As₁₇Ge₁₈Se₁₂Si₂₀Te₃₃ glass was studied in ML-r²SCAN+D3 (remark: a learned potential made the glass), where its E_form equals 0.0 eV per atom.
Within ML-r²SCAN, Si₀.₇₆Ta₀.₁₇Ti₀.₀₇O₂.₀₈₅ glass (remark: a learned potential made the glass) is found to have an E_form of -2.9 eV per atom.
Mg₀.₆₄Al₀.₃₁Ta₀.₀₅O₁.₂₃ glass was studied in ML-r²SCAN (remark: a learned potential made the glass), where its E_form equals -2.9 eV per atom.
Within ML-r²SCAN, Y₀.₃₉Si₀.₃₇Al₀.₂₄O₁.₆₈₅ glass (remark: a learned potential made the glass) is found to have an E_form of -3.3 eV per atom.
Within ML-r²SCAN+D3, As₂₉Ga₁₆S₂₉Te₂₆ glass (remark: a learned potential made the glass) is found to have an E_form of -0.2 eV per atom.
Within ML-r²SCAN, amorphous Si38Mg38Sc17Sr7 oxide (remark: a learned potential made the glass) is found to have an E_form of -3.1 eV per atom.
Within ML-r²SCAN, Si₀.₈₈Sc₀.₁₂OxNy glass (N/(N+O) = 0.19) (remark: a learned potential made the glass) is found to have an E_form of -2.6 eV per atom.
Within ML-r²SCAN, Si₀.₆₇Y₀.₃₃OxNy glass (N/(N+O) = 0.27) (remark: a learned potential made the glass) is found to have an E_form of -2.7 eV per atom.
Within ML-r²SCAN, amorphous Si71Sc29 oxynitride with 36% N (remark: a learned potential made the glass) is found to have an E_form of -2.4 eV per atom.
Within ML-r²SCAN, Ge₀.₉₁Al₀.₀₉O₁.₉₅₅ glass (remark: a learned potential made the glass) is found to have an E_form of -2.2 eV per atom.
Within ML-r²SCAN, amorphous La52Al29Ti11Si8 oxide (remark: a learned potential made the glass) is found to have an E_form of -3.4 eV per atom.
As₁₁Ge₁₈S₅₃Te₁₈ glass was studied in ML-r²SCAN+D3 (remark: a learned potential made the glass), where its E_form equals -0.1 eV per atom.
Within ML-r²SCAN+D3, As₈Ge₈S₁₀Si₂₁Te₅₃ glass (remark: a learned potential made the glass) is found to have an E_form of 0.0 eV per atom.
As₁₅Se₈₅ glass was studied in ML-r²SCAN+D3 (remark: a learned potential made the glass), where its E_form equals 0.1 eV per atom.
Within ML-r²SCAN, amorphous Sb56Mg40Ti4 oxynitride with 35% N (remark: a learned potential made the glass) is found to have an E_form of -1.6 eV per atom.
S₉₅Sb₅ glass was studied in ML-r²SCAN+D3 (remark: a learned potential made the glass), where its E_form equals 0.0 eV per atom.
Within ML-r²SCAN, (SiO2)0.876(Al2O3)0.096(La2O3)0.028 glass (remark: a learned potential made the glass) is found to have an E_form of -3.0 eV per atom.
Within ML-r²SCAN+D3, As₂₃Se₁₃Te₆₄ glass (remark: a learned potential made the glass) is found to have an E_form of 0.1 eV per atom.
As₆Sb₇₅Si₁₉ glass was studied in ML-r²SCAN+D3 (remark: a learned potential made the glass), where its E_form equals 0.0 eV per atom.
amorphous Si53La24Al23 oxynitride with 31% N was studied in ML-r²SCAN (remark: a learned potential made the glass), where its E_form equals -2.6 eV per atom.
Within ML-r²SCAN, Si₀.₅₄Al₀.₂₄La₀.₂₂OxNy glass (N/(N+O) = 0.19) (remark: a learned potential made the glass) is found to have an E_form of -2.8 eV per atom.
Within ML-r²SCAN+D3, Al₁₄As₆Ge₂₅Mg₅₃S₂ glass (remark: a learned potential made the glass) is found to have an E_form of -1.1 eV per atom.
Within ML-r²SCAN+D3, As₄₃Se₁₄Si₄₃ glass (remark: a learned potential made the glass) is found to have an E_form of -0.2 eV per atom.
Al₀.₆₈Si₀.₂₉Sr₀.₀₃OxNy glass (N/(N+O) = 0.23) was studied in ML-r²SCAN (remark: a learned potential made the glass), where its E_form equals -2.6 eV per atom.
amorphous Te59Ti25Sc16 oxynitride with 9% N was studied in ML-r²SCAN (remark: a learned potential made the glass), where its E_form equals -2.0 eV per atom.
Si₀.₇₉Sr₀.₁₆Al₀.₀₅OxNy glass (N/(N+O) = 0.26) was studied in ML-r²SCAN (remark: a learned potential made the glass), where its E_form equals -2.5 eV per atom.
Within ML-r²SCAN+D3, Ge₁₇S₁₄Se₆₉ glass (remark: a learned potential made the glass) is found to have an E_form of -0.1 eV per atom.
Within ML-r²SCAN, Si₀.₈₃Ta₀.₁₇OxNy glass (N/(N+O) = 0.09) (remark: a learned potential made the glass) is found to have an E_form of -2.7 eV per atom.
amorphous Si74Y16Sr10 oxynitride with 14% N was studied in ML-r²SCAN (remark: a learned potential made the glass), where its E_form equals -2.8 eV per atom.
As₃Ga₁₇Ge₃₇Te₄₃ glass was studied in ML-r²SCAN+D3 (remark: a learned potential made the glass), where its E_form equals 0.0 eV per atom.
Within ML-r²SCAN, Si₀.₉₃Ti₀.₀₇OxNy glass (N/(N+O) = 0.17) (remark: a learned potential made the glass) is found to have an E_form of -2.5 eV per atom.
amorphous As17Sb17Te49Se17 was studied in ML-r²SCAN+D3 (remark: a learned potential made the glass), where its E_form equals 0.0 eV per atom.